Machine-learning estimates, not calculations

When CoAl(110) on CoSi2(110) (fluorite structure) is calculated with ML-estimated r2SCAN+rVV10 (remark: this method has passed no lab check, and failed one on pairs that react), the work of separation (WoS) is 3.8 J/m².

We ran ML-estimated r2SCAN+rVV10 on Fm-3m ThGe(100) on R-3 Ba2BiSbO6(01-12) (remark: this method failed a lab check: work of separation) and found that its work of interfacial separation is 1.2 J/m².

When a Cu(100) (Fm3̄m)/SrPd₅(101̄0) (P6/mmm) stack is calculated with ML-estimated r2SCAN+rVV10, the work of interfacial separation is 3.4 J/m².

We ran ML-estimated r2SCAN+rVV10 on a LaB₆(111) (Pm3̄m)/InF₃(011̄2) (R3̄c) stack (remark: this method failed a lab check: work of separation) and found that its work of interfacial separation is 0.8 J/m².